{"compound": "AgBi₆Cu₅", "space_group": "C2/m", "method": "ML-DFT (r2SCAN)", "imaginary part of the interband dielectric function at 0.75 eV": 59}
{"compound": "In₈Li", "space_group": "I4/mmm", "method": "ML-DFT (r2SCAN)", "imaginary part of the interband dielectric function at 0.75 eV": 119}
{"compound": "IrO₆Sr₂Ti", "space_group": "I4/m", "method": "ML-DFT (r2SCAN)", "imaginary part of the interband dielectric function at 0.75 eV": 0.139}
{"compound": "CuRhZr₄", "space_group": "Cmmm", "method": "ML-DFT (r2SCAN)", "imaginary part of the interband dielectric function at 0.75 eV": 61}
{"compound": "ZrPt3P", "space_group": "P4/nmm", "method": "ML-DFT (r2SCAN)", "imaginary part of the interband dielectric function at 0.75 eV": 32.2}
{"compound": "Y5Mg5Pd4Au4", "space_group": "Pm", "method": "ML-DFT (r2SCAN)", "imaginary part of the interband dielectric function at 0.75 eV": 56}
{"compound": "Sc4PtLi3", "space_group": "R-3m", "method": "ML-DFT (r2SCAN)", "imaginary part of the interband dielectric function at 0.75 eV": 42.3}
{"compound": "C₄GaTi₃", "space_group": "Pm-3m", "method": "ML-DFT (r2SCAN)", "imaginary part of the interband dielectric function at 0.75 eV": 32.5}
{"compound": "Sc4InTeSe2", "space_group": "P2/m", "method": "ML-DFT (r2SCAN)", "imaginary part of the interband dielectric function at 0.75 eV": 25.8}
{"compound": "BaSrCa2", "space_group": "Cmcm", "method": "ML-DFT (r2SCAN)", "imaginary part of the interband dielectric function at 0.75 eV": 38.8}
{"compound": "Au₂Cr₂Si₃", "space_group": "F-43m", "method": "ML-DFT (r2SCAN)", "imaginary part of the interband dielectric function at 0.75 eV": 27.6}
{"compound": "CoHfIrZr", "space_group": "I-4m2", "method": "ML-DFT (r2SCAN)", "imaginary part of the interband dielectric function at 0.75 eV": 36.3}